Formula & Space group & System & Method & Surface energy [J/m2] \\
\hline
ZnCd2O3 & Pnma & (102) surface & ML-DFT-r2SCAN & 0.96 \\